Surrogate-model predictions

Within ML-estimated r2SCAN+rVV10, Pa-3 PdAs2(110) on Pmn21 WTe2(001) is found to have a work of separation of 0.56 J/m².
Within ML-estimated r2SCAN+rVV10, orthorhombic Rb₂P₃(111) on top of orthorhombic Cs₂S₃(110) is found to have a work of separation of 0.31 J/m².
Within ML-estimated r2SCAN+rVV10, cubic NiAl(110) on top of cubic Li₂S(110) (remark: this method failed a lab check: work of separation) is found to have a work of separation of 0.88 J/m².
Within ML-estimated r2SCAN+rVV10, hexagonal Ta₅N₆(0001) on top of cubic K₂O(111) (remark: this method failed a lab check: work of separation) is found to have a work of separation of 1.45 J/m².
Within ML-estimated r2SCAN+rVV10, hexagonal WN(101̄2) on top of cubic InP(110) (remark: this method failed a lab check: work of separation) is found to have a work of separation of 2.77 J/m².
Within ML-estimated r2SCAN+rVV10, cubic LaCd(100) on top of orthorhombic CaTiO₃(001) (remark: this method failed a lab check: work of separation) is found to have a work of separation of 1.73 J/m².
Within ML-estimated r2SCAN+rVV10, cubic NbO(100) on top of antiperovskite Ti₃InN(111) is found to have a work of separation of 3.74 J/m².
rutile RuO₂(110) on top of tetragonal TaAs(001) was studied in ML-estimated r2SCAN+rVV10, where its work of separation equals 4.17 J/m².